Estimated by a model fitted to DFT

Formula  Method  Remark  Result
Pm-3n Nb3Au(100) on Fm-3m NaF(100)  surrogate r²SCAN+rVV10  this method failed a lab check: work of separation  work of separation (WoS) 0.79 J m-2
trigonal Ni2In3 (0001) grown on rhombohedral molybdenum disulfide (0001)  surrogate r²SCAN+rVV10  this method failed a lab check: work of separation  work of separation (WoS) 0.5 J m-2
P-31m Ta2N(10-10) on Pm-3m TbZn(110)  surrogate r²SCAN+rVV10  -  work of separation (WoS) 3.16 J m-2
hexagonal rhenium (0001) grown on orthorhombic Ir2Si (001)  surrogate r²SCAN+rVV10  -  work of separation (WoS) 4.38 J m-2
TiAl-terminated Ti3AlC (001) covered by gold (001)  surrogate r²SCAN+rVV10  this method has passed no lab check, and failed one on pairs that react  interfacial cleavage energy 3.18 J m-2
monoclinic Pt3Si (10-1) grown on orthorhombic Hf3AlN (010)  surrogate r²SCAN+rVV10  -  work of separation (WoS) 5.62 J m-2
R-3 Mo3Te4(11-20) on Fm-3m Ir(111)  surrogate r²SCAN+rVV10  -  work of separation (WoS) 2.22 J m-2
rhombohedral Ba3Nb2O8 (0001) grown on hexagonal silicon nitride (10-10)  surrogate r²SCAN+rVV10  -  work of separation (WoS) 1.76 J m-2
tetragonal niobium arsenide (101) grown on cubic platinum diarsenide (110)  surrogate r²SCAN+rVV10  this method failed a lab check: work of separation  work of separation (WoS) 2.49 J m-2
hafnium germanate (112) covered by calcium (111)  surrogate r²SCAN+rVV10  this method failed a lab check: a work of adhesion's change between two substrates  interfacial cleavage energy 2.65 J m-2
Pt3Sn(111) on Li2O(110) (antifluorite structure)  surrogate r²SCAN+rVV10  this method failed a lab check: a work of adhesion's change between two substrates  interfacial cleavage energy 1.17 J m-2
R-3m GaGeTe(0001) on Fm-3m Na2S(111)  surrogate r²SCAN+rVV10  -  work of separation (WoS) 0.22 J m-2
R-3m Bi(01-12) on Pnma P2O5(100)  surrogate r²SCAN+rVV10  this method failed a lab check: work of separation  work of separation (WoS) 0.16 J m-2
monoclinic Sr2Ru3O10 (100) grown on orthorhombic AgCd2GaS4 (110)  surrogate r²SCAN+rVV10  this method failed a lab check: work of separation  work of separation (WoS) 0.45 J m-2
hexagonal manganese telluride (10-10) grown on monoclinic zinc pyrovanadate (111)  surrogate r²SCAN+rVV10  -  work of separation (WoS) 0.92 J m-2
P6222 NbSi2(10-10) on Fm-3m Pd(110)  surrogate r²SCAN+rVV10  -  work of separation (WoS) 5.12 J m-2
cubic YbPd (111) grown on orthorhombic InGaN2 (010) [wurtzite (10-10)]  surrogate r²SCAN+rVV10  this method failed a lab check: work of separation  work of separation (WoS) 2.38 J m-2
I-42m Cu2CdSiTe4(103) on P-4m2 InGaSb2(100) [zincblende (110)]  surrogate r²SCAN+rVV10  -  work of separation (WoS) 0.61 J m-2
hexagonal molybdenum phosphide (0001) grown on hexagonal molybdenum disulfide (0001)  surrogate r²SCAN+rVV10  this method failed a lab check: work of separation  work of separation (WoS) 2.43 J m-2
P6/mmm TaB2(0001) on R-3c LaAlO3(11-20)  surrogate r²SCAN+rVV10  this method failed a lab check: work of separation  work of separation (WoS) 1.91 J m-2
cubic zirconium carbide (100) grown on cubic SmRh (100)  surrogate r²SCAN+rVV10  -  work of separation (WoS) 3.95 J m-2
tetragonal SrGa4 (112) grown on cubic indium arsenide (100)  surrogate r²SCAN+rVV10  this method failed a lab check: work of separation  work of separation (WoS) 1.58 J m-2
hexagonal AuSn (0001) grown on orthorhombic iron carbide (010)  surrogate r²SCAN+rVV10  -  work of separation (WoS) 3.18 J m-2
cubic molybdenum (110) grown on tetragonal nickel fluoride (100)  surrogate r²SCAN+rVV10  this method failed a lab check: work of separation  work of separation (WoS) 1.08 J m-2
orthorhombic Y3Ge5 (001) grown on cubic platinum (110)  surrogate r²SCAN+rVV10  -  work of separation (WoS) 4.36 J m-2
cubic beryllium selenide (110) grown on trigonal Mg3Nb6O11 (11-20)  surrogate r²SCAN+rVV10  -  work of separation (WoS) 1.01 J m-2
monoclinic bismuth vanadate (010) grown on monoclinic titanium trisulfide (001)  surrogate r²SCAN+rVV10  -  work of separation (WoS) 0.28 J m-2
trigonal beryllium fluoride (10-11) grown on cubic zinc sulfide (110)  surrogate r²SCAN+rVV10  -  work of separation (WoS) 0.43 J m-2
monoclinic lutetium tantalate (010) grown on orthorhombic potassium triselenide (100)  surrogate r²SCAN+rVV10  -  work of separation (WoS) 0.42 J m-2
cubic gold (100) grown on hexagonal beryllium (10-10)  surrogate r²SCAN+rVV10  -  work of separation (WoS) 3.02 J m-2
monoclinic Pt3Si (110) grown on cubic iron rhodium (100)  surrogate r²SCAN+rVV10  -  work of separation (WoS) 4.33 J m-2
P63/mcm Zr5Si3(0001) on Pm-3m AuZn(111)  surrogate r²SCAN+rVV10  -  work of separation (WoS) 3.68 J m-2